Neural-network predictions for materials that may not exist (not calculations).

Crystal, Space group, System, Functional, Remark, Result
CsS3O9, C2/m, -, ML-HSE06, -, predicted band gap 3.88 eV
BaH2(100) with a Sr(10-11) overlayer, -, -, ML-r2SCAN+rVV10 with HSE06 band edges, this method failed a lab check, Schottky barrier height for electrons 0.90 eV
MnSi2Ag2Sn4Te10, Cc, -, ML-r2SCAN, -, electronic contribution to the dielectric constant from r2SCAN 14.6
amorphous As18Ge31S45Te6, -, -, ML-r2SCAN+D3, a learned potential made the glass, energy of formation -0.13 eV per atom
CuPd(110)/ZnAl2O4(001), -, -, ML-r2SCAN+rVV10, this method failed a lab check, separation work 1.09 J/m²
KLiS, P4/nmm, -, ML-r2SCAN, -, high-frequency dielectric constant 3.40
AuSn contact to ZnTe(110), -, -, ML-r2SCAN, -, interface energy E_int 0.63 J/m²
Sn4GeS5, I4, -, ML-r2SCAN+rVV10, -, effective mass of electrons 0.245 m_e
Y2RuZn6, P-3m1, -, ML-r2SCAN, -, plasma energy ħω_p 3.63 eV
CuRh (010), Cmmm, -, an ML model of the study of adsorption in HSE06 (starting from r2SCAN's structures), -, HSE06 adsorption energy of CO -1.68 eV
amorphous Al67Cu16Mg10B7 oxynitride with 32% N, -, -, ML-r2SCAN with HSE06's shift, a learned potential made the glass; this method failed a lab check, predicted Tauc optical gap 3.93 eV
Ni15Mg12Al2As2, P2/m, (10-2) surface, ML-r2SCAN, -, Ead of H using r²SCAN -0.83 eV